P-3m1 Co2AlSi2(01-11)/Fm-3m MgO(100), fit 2 by ML-r2SCAN+rVV10 with HSE06 band edges (remark: this method failed a lab check) -> Schottky barrier height for holes 3.78 eV
Fm-3m Al(100)/P21/c XeF4(100) by ML-r2SCAN+rVV10 with HSE06 band edges (remark: this method failed a lab check) -> Schottky barrier height for holes 2.98 eV
Pnma TiSi(210)/P4/nmm CaHI(001) by ML-r2SCAN+rVV10 with HSE06 band edges (remark: this method failed a lab check) -> Schottky barrier height for holes 2.79 eV
C2/m TaAs2(100) on I23 Bi12SiO20(100) by ML-r2SCAN+rVV10 with HSE06 band edges (remark: this method failed a lab check) -> Schottky barrier height for holes 2.43 eV
Pa-3 PdAs2(100) on P-4m2 Ga2AsP(100) [zincblende (110)] by ML-r2SCAN+rVV10 with HSE06 band edges (remark: this method failed a lab check) -> Schottky barrier height for holes 0.59 eV
P6/mmm YCu5(0001)/P21/c HfO2(11-1) by ML-r2SCAN+rVV10 with HSE06 band edges (remark: this method failed a lab check) -> Schottky barrier height for holes 4.36 eV
P63/mmc Dy(10-10) on F-43m CdSe(110) by ML-r2SCAN+rVV10 with HSE06 band edges (remark: this method failed a lab check; 4f levels left out) -> Schottky barrier height for holes 1.71 eV
P63/mmc AlTi4N3(0001)/Fm-3m Cs2SnCl6(100) by ML-r2SCAN+rVV10 with HSE06 band edges (remark: this method failed a lab check) -> Schottky barrier height for holes 3.34 eV